# Surrogate-model predictions for materials that may not exist

AlGe (Pnma) by ML-r²SCAN => L* (CIELAB colour) 81